Properties predicted by machine learning for real and hypothetical materials.

When Na2SrCeSe4 [Aea2, No. 41] is calculated with ML-r²SCAN+rVV10, the formation energy is -1.8 eV per atom.
When RuZnBi(100) surface [F-43m, No. 216] is calculated with an ML model of the study of adsorption in HSE06+D4 (starting from r²SCAN's structures), the adsorption energy of N by HSE06+D4 is 0.5 eV.
When CuNb4C2S4 [P3m1, No. 156] is calculated with ML-r²SCAN+rVV10, the plasma frequency is 3.1 eV.
We ran ML-r²SCAN on LiNbTeO6(100) surface [P42nm, No. 102] and found that its ionization energy is 8.3 eV.
When the junction between GaAs and In0.1875Ga0.8125As0.3125P0.6875 grown on GaAs0.25P0.75(001) is calculated with ML-HSE06 + spin-orbit coupling (remark: this method failed a lab check), the hole barrier from the first layer into the second is 0.4 eV.
When a Sn(100) contact to monolayer MoSSe (S side down) is calculated with ML-r²SCAN+rVV10 with HSE06 band edges (remark: this method failed a lab check), the electron barrier is 0.3 eV.
We ran ML-r²SCAN+rVV10 on cubic ScAl3(111) deposited on tetragonal Ba2HfS4(001) (remark: this method failed a lab check) and found that its work of separation is 0.8 J/m².
We ran ML-r²SCAN+rVV10 on K3USn2S6 [C2/m] (temperature: 300) and found that its mean lattice thermal conductivity with one isotope of each element at 300 K by the Boltzmann equation in r2SCAN is 1.2 W/(m K).
We ran ML-HSE06 + spin-orbit coupling on the junction between GaSb0.625As0.375 and Mg0.75Cd0.25S grown on Ge(110) (remark: this method failed a lab check) and found that its hole barrier from the first layer into the second is 2.5 eV.
When HfVH4 [P4/mmm] is calculated with ML-r²SCAN, the bulk modulus is 144 GPa.
When Na2LiY3Se6 [C2/m, No. 12] is calculated with ML-HSE06, the electronic permittivity is 5.5.
We ran ML-r²SCAN on Ti2Rh3In [Cmmm] and found that its formation energy is -0.7 eV per atom.
When Gd4ZrN5(310) surface [I4/m, No. 87] is calculated with ML-r²SCAN, the work function is 1.9 eV.
When a nitrogen dopant on a selenium site in barium diselenide (BaSe2) [C2/c, No. 15] is calculated with ML-HSE06 (remark: further charges may be stable), the transition level above valence band (0/-1) is 1.2 eV.
We ran ML-HSE06 on a niobium antisite on the iron site in Mn2FeNbO6 [Fm-3m, No. 225] (remark: further charges may be stable) and found that its transition level above valence band (0/-1) is 2.6 eV.
We ran an ML model of the study of a defect (r²SCAN, against HSE06's band edges) on hydrogen in an interstitial position in ScGaTe2Se [Pnma, No. 62] (remark: further charges may be stable) and found that its defect's formation energy in mid-gap, under the growth that favours it is 1.6 eV.
We ran ML-r²SCAN on Zn2Cu2F7 [C2/m, No. 12] and found that its bulk modulus is 82 GPa.
We ran ML-r²SCAN on Y5Co2B6 [R-3m] and found that its formation energy is -0.5 eV per atom.
When amorphous La-Al-Zr-O (cation ratio La:Al:Zr = 58:37:5) is calculated with ML-r²SCAN (remark: a learned potential made the glass), the static dielectric constant is 20.
When Pd3P on ZnSe(001) is calculated with ML-r²SCAN, the interface energy is 0.9 J/m².
We ran ML-r²SCAN+rVV10 on tetragonal TaTe4(110) deposited on rock-salt MgO(100), fit 2 (remark: this method failed a lab check) and found that its work of separation is 0.3 J/m².
We ran ML-r²SCAN+rVV10 on a learned potential's paths on Te migration by the interstitial mechanism in MgZn3Te4 [P-43m] (path: the easiest) and found that its migration barrier is 0.2 eV.
When Sc3Ni7Mg2(10-10) surface [P63/mmc, No. 194] is calculated with ML-RPBE, the adsorption energy of C by RPBE is 1.8 eV.
We ran ML-r²SCAN on BaLi3Cu3F14 [I-4, No. 82] and found that its hole mass is 32 m_e.
We ran ML-r²SCAN on LaPd5 on In2AsP(001) and found that its interface energy is -0.3 J/m².
When PbSnO3/KTaO3 on SrHfO3(001) is calculated with an ML model of a dielectric-dependent hybrid + spin-orbit coupling (remark: this method failed a lab check), the electron barrier from the first layer into the second is 0.1 eV.
When a NbN(100) contact to monolayer α-In2Se3 (tetrahedral In down) is calculated with ML-r²SCAN+rVV10, the unrelaxed work of separation is 1.5 J/m².
When Ba2VN3(010) surface [C2/c, No. 15] is calculated with ML-r²SCAN+rVV10, the ionization energy is 2.1 eV.
When a neutral barium vacancy defect in Ba3Hf10Th2F55 [Pmmm, No. 47] (under barium-rich conditions) is calculated with ML-r²SCAN, the formation energy is 14.1 eV.
We ran ML-r²SCAN+rVV10 with HSE06 band edges on Cu(001)/CaF2(110) (fluorite structure) and found that its electron barrier is 4.2 eV.
We ran ML-r²SCAN on the (116) surface of Mn5Ga2Ir [I4/mmm] and found that its work function is 4.4 eV.
When the junction between Ga0.875In0.125P and In0.125Al0.25Ga0.625P grown on AlP(001) is calculated with ML-HSE06 + spin-orbit coupling (remark: this method failed a lab check), the hole barrier from the first layer into the second is 0.1 eV.